Surrogate-model predictions

[ML-estimated HSE06] m-ZrO2, Ni_{Zr}–Zr_{O} pair (remark: shallow levels aren't counted): transition level ε(4+/2+) measured from the VBM = 2.39 eV